ML estimates for possibly hypothetical materials:

Formula & Space group & Functional & Energy separation to the next valence band of the same spin [eV] \\
\hline
Cd5NiO12 & C2/m, no. 12 & ML-r2SCAN+U+rVV10 & 0.094 \\